C10H13SbBr2O2 (P-1) by ML-r²SCAN+rVV10 shifted to the HSE06 gap -> onset of direct absorption at 10 per μm 3.9 eV
ZnCu2V (Pmma) by ML-r²SCAN -> density 8.0 g/cm³
Pd8SiP2 (C2/m) by ML-r²SCAN -> reflectance (dip in reflectance) 47 %
Ga7Al2ScN10 (Pmn21), 300 K by ML-r²SCAN -> median speed (heat carriers) 3.9 km/s